Estimates for ideal, clean interfaces

compound  functional  work of separation [J/m²]
ZrTe(10-11) [P-6m2]/PdCoO2(0001) [R-3m]  surrogate r2SCAN+rVV10  5